{"formula": "GaSe₂", "sg": "#1", "case": "Cu(Se)", "xc": "ML-HSE", "remark": "further charges may be stable", "acceptor ionization energy (0/-) [eV]": 0.98}
{"formula": "In in the Pd matrix (T = 800 K)", "xc": "ML-r²SCAN", "free energy change per solute atom on segregation from the bulk to grain boundaries [eV]": -0.09}
{"formula": "CaBi2SiO6", "sg": "P212121", "xc": "ML-HSE", "predicted electronic band gap [eV]": 4.22}
{"formula": "Cs₃Sb₂Br₆F₃ (101̄0) surface", "sg": "#164", "xc": "ML-r²SCAN", "specific surface energy [J/m²]": 0.09}
{"formula": "barium germanate", "sg": "#160", "case": "Ba vacancy migration, ion charge: 2, path: the easiest", "xc": "ML-HSE06 on a learned potential's paths", "migration energy [eV]": 3.31}
{"formula": "GaAl₂InO₆", "sg": "#62", "xc": "ML-HSE", "predicted electronic band gap [eV]": 4.56}
{"formula": "HfZnGa", "sg": "#187", "xc": "ML-r²SCAN", "ωp [eV]": 4.39}
{"formula": "CuMgMnO4", "sg": "Cmcm", "case": "Cu on Mg's site", "xc": "ML-HSE", "remark": "further charges may be stable", "acceptor ionization energy (0/-) [eV]": 1.84}